Output of a DFT surrogate for real and hypothetical materials (not calculations).

When amorphous Sb–Te–Se (41 at.% Sb, 25 at.% Te and 34 at.% Se) is calculated with ML-r2SCAN with HSE06's shift (remark: a learned potential made the glass; this method failed a lab check), the estimated optical band gap E_g from the Tauc plot is 0.94 eV.
When the (010) surface of Sr2YBiSe5 (Cm) is calculated with ML-r2SCAN, the surface energy is 0.66 J/m².
When LiB24N24 (No. 10) is calculated with ML-r2SCAN, the estimated E_gap is 0.00 eV.
When a neutral F vacancy in AcF5 (P31m) (F-rich) is calculated with ML-r2SCAN+rVV10, the E_form is 1.28 eV.